Formula	Symmetry	Method	Least unscreened plasma energy over polarisations [eV]
SrSc2Al	P4mm	ML-r²SCAN	1.02
Y2TiHf6	P6/mmm	ML-r²SCAN	2.30